# Values estimated by a neural network for possibly hypothetical materials

Crystal & Theory & Remark & Valence band offset ΔE_v (positive if lower in In₀.₀₆₂₅Al₀.₆₂₅Ga₀.₃₁₂₅N) [eV] \\
\hline
Al0.1875Ga0.8125N/In0.0625Al0.625Ga0.3125N on ZnO(0001) & ML-HSE06 with spin–orbit coupling & this method failed a lab check & 0.20 \\